Estimates for ideal, clean interfaces

- trigonal TiS₂(0001) covered by hexagonal Re(101̄0): ML-predicted r2SCAN+rVV10 (remark: this method failed a lab check: work of separation) W_sep 2.3 J/m²
- Al(001)/Ta-terminated tungsten carbide-structured TaN(101̄1): ML-predicted r2SCAN+rVV10 (remark: this method has passed no lab check, and failed one on pairs that react) W_sep 3.5 J/m²
- trigonal La₂O₃(011̄1) covered by rhombohedral La₂GeI₂(0001): ML-predicted r2SCAN+rVV10 W_sep 0.3 J/m²
- cubic PbSe(100) covered by trigonal Sb₂Te(0001): ML-predicted r2SCAN+rVV10 (remark: this method failed a lab check: work of separation) W_sep 0.3 J/m²
- P6/mmm YCu5(0001) on P41212 TeO2(101): ML-predicted r2SCAN+rVV10 (remark: this method failed a lab check: work of separation) W_sep 2.1 J/m²
- P63/mmc La(0001) on Pmmn Cu3Al(100): ML-predicted r2SCAN+rVV10 W_sep 2.5 J/m²
- monoclinic NbAs₂(001) covered by orthorhombic CrB(021): ML-predicted r2SCAN+rVV10 W_sep 4.3 J/m²
- Fm-3m TaC(100) on Fd-3m Bi2Ru2O7(100): ML-predicted r2SCAN+rVV10 W_sep 1.9 J/m²
- hexagonal Ni₃N(112̄1) covered by cubic HoMg(110): ML-predicted r2SCAN+rVV10 W_sep 3.7 J/m²
- tetragonal InGaSb₂(100) [zincblende (110)] covered by orthorhombic InSbS₃(001): ML-predicted r2SCAN+rVV10 W_sep 0.3 J/m²
- cubic K₂Pt(111) covered by cubic HfIr₃(100): ML-predicted r2SCAN+rVV10 (remark: this method failed a lab check: work of separation) W_sep 1.7 J/m²
- tetragonal Pa(110) covered by orthorhombic YSi(001): ML-predicted r2SCAN+rVV10 W_sep 2.7 J/m²